Machine-learning estimates, not calculations

the Pd3B(010) (Pnma)/MgAg(110) (Pm-3m) interface was studied in ML-estimated r2SCAN+rVV10, where its work of separation equals 2.9 J/m². an Al3Sc(111) coating on RuB2(110) (ruthenium diboride structure) was studied in ML-estimated r2SCAN+rVV10 (remark: this method has passed no lab check, and failed one on pairs that react), where its work of separation equals 3.3 J/m².